Approximate values from a learned model for real and hypothetical materials.

compound & space group & case & method & remark & result \\
\hline
monoclinic FRbSe2Ti & P2_1/m & Rb_i diffusion, ion charge: 1, path: the easiest & ML-r2SCAN+rVV10 on a learned potential's paths & - & activation energy for migration 0.30 eV \\
monoclinic MoO6Sb2 & C2/m & - & ML-HSE06 & - & estimated bandgap 2.30 eV \\
cubic nickel & Fm-3m & dilute As solute & ML-r2SCAN & - & dissolution energy from the elemental solute -0.35 eV \\
film of scandium trialuminide (111) on tungsten trioxide (001) & - & - & ML-r2SCAN+rVV10 & this method failed a lab check & W_sep 1.68 J/m^2 \\
monoclinic RhS20Si3Y12 & Pm & at a temperature of 300 K & ML-r2SCAN+rVV10 & - & lattice thermal conductivity without isotope scattering 1.39 W/(m K) \\
orthorhombic GeHf3O8 & C222 & - & ML-r2SCAN & - & high-frequency dielectric constant ε_∞ 4.17 \\
rhombohedral calcium titanium trioxide & R-3 & (01-12)-oriented surface & ML-r2SCAN & - & IP 5.67 eV \\
Ag2PdO2 & Immm & Ag on Pd's site, in the growth that favours it most & ML-r2SCAN with HSE06 band edges & further charges may be stable & formation energy (E_F = E_g/2) 0.90 eV \\